Estimated by a model fitted to DFT

surrogate HSE06 gives the Ge_Zr-I_O complex in monoclinic ZrO2 (remark: shallow levels aren't counted) a E(+3/+1) − E_VBM of 0.72 eV.